Estimated by a model fitted to DFT

Task: estimate the ML-predicted r2SCAN+rVV10 result for a PbCl2 (001) (Pnma)/LaCuOSe (100) (P4/nmm) junction.
Answer: interface separation energy 0.66 J m⁻²

Q: What does ML-predicted r2SCAN+rVV10 give for a NdCd (111) (Pm-3m)/PrHg (111) (Pm-3m) junction?
A: The interface separation energy is 2.53 J m⁻².

Q: What does ML-predicted r2SCAN+rVV10 give for Al-ended LiAlO2 (101) covered by Ag (111) (remark: this method failed a lab check: a work of adhesion's change between two substrates)?
A: The work of interfacial separation per unit area is 0.91 J m⁻².

Task: estimate the ML-predicted r2SCAN+rVV10 result for a NbP (001) (I41md)/CaTi2O4 (001) (Cmcm) junction.
Answer: interface separation energy 2.54 J m⁻²

Q: What does ML-predicted r2SCAN+rVV10 give for an As2Te3 (001) (C2/m)/In4Sn3O12 (100) (P-1) junction?
A: The interface separation energy is 0.73 J m⁻².

Q: What does ML-predicted r2SCAN+rVV10 give for P4/mmm TiAl(001) on P63/mcm Zr5Al3C(10-10)?
A: The interface separation energy is 3.96 J m⁻².

Q: What does ML-predicted r2SCAN+rVV10 give for Cmcm TaB(010) on Pm-3n Mo3Si(100)?
A: The interface separation energy is 5.05 J m⁻².

Task: estimate the ML-predicted r2SCAN+rVV10 result for a Pd3Sn (100) (Pm-3m)/LuRh2 (100) (Fd-3m) junction.
Answer: interface separation energy 3.87 J m⁻²

Q: What does ML-predicted r2SCAN+rVV10 give for a GaAs (100) (F-43m)/SrZrO3 (001) (Pnma) junction?
A: The interface separation energy is 1.02 J m⁻².

Task: estimate the ML-predicted r2SCAN+rVV10 result for a TaN (10-10) (P-62m)/MgAu (110) (Pm-3m) junction.
Answer: interface separation energy 2.73 J m⁻²

Task: estimate the ML-predicted r2SCAN+rVV10 result for a V2AlC (0001) (P63/mmc)/ZnO (11-20) (P63mc) junction (remark: this method failed a lab check: work of separation).
Answer: interface separation energy 3.98 J m⁻²

Q: What does ML-predicted r2SCAN+rVV10 give for a Ca (110) (Fm-3m)/SiO2 (10-10) (P3221) junction (remark: this method failed a lab check: work of separation)?
A: The interface separation energy is 3.32 J m⁻².

Q: What does ML-predicted r2SCAN+rVV10 give for a Ti3SiC2 (0001) (P63/mmc)/HfB12 (111) (Fm-3m) junction?
A: The interface separation energy is 8.48 J m⁻².

Task: estimate the ML-predicted r2SCAN+rVV10 result for P-6m2 NbN(10-12) on Pnma ZrGe(110).
Answer: interface separation energy 2.72 J m⁻²

Task: estimate the ML-predicted r2SCAN+rVV10 result for Fm-3m Cu(111) on Cmm2 V2MoO8(010) (remark: this method failed a lab check: work of separation).
Answer: interface separation energy 1.42 J m⁻²

Task: estimate the ML-predicted r2SCAN+rVV10 result for a LuMg (110) (Pm-3m)/Sr2PdO3 (001) (Immm) junction (remark: this method failed a lab check: work of separation).
Answer: interface separation energy 1.56 J m⁻²

Task: estimate the ML-predicted r2SCAN+rVV10 result for a Cs2ZrCl6 (100) (Fm-3m)/GeAsSe (001) (Pnna) junction.
Answer: interface separation energy 0.16 J m⁻²

Q: What does ML-predicted r2SCAN+rVV10 give for a PtCoO2 (0001) (R-3m)/ScNi2 (110) (Fd-3m) junction?
A: The interface separation energy is 5.76 J m⁻².

Q: What does ML-predicted r2SCAN+rVV10 give for a GaTe (20-1) (C2/m)/CdSe (100) (F-43m) junction?
A: The interface separation energy is 0.23 J m⁻².

Task: estimate the ML-predicted r2SCAN+rVV10 result for a Lu (0001) (P63/mmc)/HfMo2 (111) (Fd-3m) junction.
Answer: interface separation energy 4 J m⁻²

Q: What does ML-predicted r2SCAN+rVV10 give for an InP (100) (F-43m)/ZrOS (100) (P213) junction?
A: The interface separation energy is 2.16 J m⁻².

Task: estimate the ML-predicted r2SCAN+rVV10 result for Fm-3m ErSb(100) on F-43m ZnSe(110) (remark: this method failed a lab check: work of separation).
Answer: interface separation energy 0.51 J m⁻²

Task: estimate the ML-predicted r2SCAN+rVV10 result for a CaAg (010) (Cmcm)/GeSe (100) (Pnma) junction (remark: this method failed a lab check: work of separation).
Answer: interface separation energy 1.23 J m⁻²

Task: estimate the ML-predicted r2SCAN+rVV10 result for a W2B (101) (I4/mcm)/NbGa3 (112) (I4/mmm) junction.
Answer: interface separation energy 3.89 J m⁻²

Task: estimate the ML-predicted r2SCAN+rVV10 result for a Fe4N (100) (Pm-3m)/ScB2 (11-20) (P6/mmm) junction.
Answer: interface separation energy 4.81 J m⁻²

Task: estimate the ML-predicted r2SCAN+rVV10 result for an ErMg (110) (Pm-3m)/CdSe (110) (F-43m) junction (remark: this method failed a lab check: work of separation).
Answer: interface separation energy 1.84 J m⁻²

Q: What does ML-predicted r2SCAN+rVV10 give for TiSi (110) covered by Ru (0001) (remark: this method has passed no lab check, and failed one on pairs that react)?
A: The work of interfacial separation per unit area is 4.26 J m⁻².

Task: estimate the ML-predicted r2SCAN+rVV10 result for YAlO3 (010) covered by Sn (100) (remark: this method failed a lab check: a work of adhesion's change between two substrates).
Answer: work of interfacial separation per unit area 1.25 J m⁻²

Task: estimate the ML-predicted r2SCAN+rVV10 result for an YNi2 (111) (Fd-3m)/Li2CeP2 (0001) (P-3m1) junction (remark: this method failed a lab check: work of separation).
Answer: interface separation energy 1.86 J m⁻²

Task: estimate the ML-predicted r2SCAN+rVV10 result for a BaSe (100) (Fm-3m)/Mg2NF (001) (I41/amd) junction.
Answer: interface separation energy 0.56 J m⁻²

Q: What does ML-predicted r2SCAN+rVV10 give for an YSi2 (001) (I41/amd)/LaScO3 (001) (Pnma) junction (remark: this method failed a lab check: work of separation)?
A: The interface separation energy is 1.29 J m⁻².

Task: estimate the ML-predicted r2SCAN+rVV10 result for a TiSi2 (021) (Cmcm)/Zn2PN3 (100) (Cmc21) junction (remark: this method failed a lab check: work of separation).
Answer: interface separation energy 1.4 J m⁻²